A machine-learned model estimated all of the following values to approximate the stated functional; they are not calculations or measurements. Some random noise has been added.

For reference, the ML-r2SCAN+rVV10 work of separation (relaxed separated slabs minus the joined interface, per unit area, with the impurity on its preferred side) for the interface between Cu(111) and Ga2O3(010) (β-gallia structure) containing O at an areal density of 13.1 nm^-2 (remark: this method failed a lab check: a work of adhesion's change between two substrates) is about 1.0 J/m2.
Next is the Ga(010)-on-BeO(11-20) (wurtzite structure) interface carrying a sheet density of 1.4e15 S atoms per cm² (remark: this method failed a lab check: a work of adhesion's change between two substrates), where ML-r2SCAN+rVV10 puts the separation energy per unit area (after relaxation, impurity kept on the side that minimizes the energy) at about 0.4 J/m2.
With ML-r2SCAN+rVV10, the relaxed work of adhesion for La(111) on PdSi(011) (MnP structure) with a sheet density of 8.5e14 P atoms per cm² where the two meet (remark: this method has passed no lab check, and failed one on pairs that react) is 1.8 J/m2.
With the ML-r2SCAN+rVV10 functional, the impurity-modified work of separation for Ca(111)/TaN-ended Ta2N(-12-11) (ε-Fe2N structure) with 12.7 atoms/nm² of S between film and substrate (remark: this method has passed no lab check, and failed one on pairs that react) works out to about 1.6 J/m².
[ML-r2SCAN] The impurity-modified work of separation for scheelite-type LiYF4(101) covered first with P at an areal density of 2.2 nm^-2 and then with Nb(110) (remark: not checked against measurements) is 0.6 J/m2.
For reference, the ML-r2SCAN relaxed work of separation for Ir(111) on Sr-ended SrHfO3(010) (orthorhombic perovskite structure) with F impurities at 4.0e14 cm⁻² trapped beneath the film (remark: not checked against measurements) is about 0.84 J/m2.
As for an overlayer of CuZn(110) on MoB2(01-12) (rhombohedral MoB2 structure) with 3.7 atoms of P per square nanometre at the buried interface (remark: not checked against measurements), the relaxed work of adhesion with ML-r2SCAN comes out at 1.79 J/m2.
[ML-r2SCAN+rVV10] The relaxed separation work (lower of the values for leaving the impurity on the film or on the substrate) for a layer of Na(110) on a substrate of Al2O3(0001) (corundum structure) with 4.1 atoms of H per square nanometre sandwiched between them (remark: this method failed a lab check: a work of adhesion's change between two substrates) is 1.44 J/m².
Using ML-r2SCAN+rVV10, we find that the work of adhesion (energy per area to part the interface into relaxed surfaces, leaving the impurity where the energy is lower) for Ru(0001) deposited over a sheet density of 1.3e15 F atoms per cm² on fluorite-type CdF2(111) (remark: this method failed a lab check: a work of adhesion's change between two substrates) is 0.58 J/m2.
System: a layer of Al(111) on a substrate of Hf-ended HfB2(0001) (aluminium diboride structure) with 6.7 atoms of Si per square nanometre sandwiched between them (remark: not checked against measurements); functional: ML-r2SCAN; relaxed work of separation (impurity left on the energetically preferred surface): 1.8 J/m2.
The table lists the ML-r2SCAN relaxed interfacial work of separation for rhombohedral perovskite-type LaAlO3(10-14) covered first with B impurities at 1.4e15 cm⁻² and then with RuAl(110) (remark: not checked against measurements) as about 1.9 J/m2.
Note on the In(101)/β-YF3-type YF3(111) boundary decorated with B at a coverage of 0.62 ML (remark: this method failed a lab check: a work of adhesion's change between two substrates): interfacial work of separation (both surfaces relaxed, impurity retained by the one that binds it more strongly) with ML-r2SCAN+rVV10 is 0.4 J/m².
The table lists the ML-r2SCAN+rVV10 relaxed film-substrate work of separation for MgGa2O4(001) (spinel structure) covered first with B at a dose of 3.6e14 cm^-2 and then with Pt(111) (remark: this method failed a lab check: a work of adhesion's change between two substrates) as 1.7 J/m².
Note that the ML-r2SCAN impurity-modified work of separation for an overlayer of Cu(111) on molybdite-type MoO3(100) with Cl at an areal density of 10.4 nm^-2 at the buried interface (remark: not checked against measurements) is 0.09 J/m2.
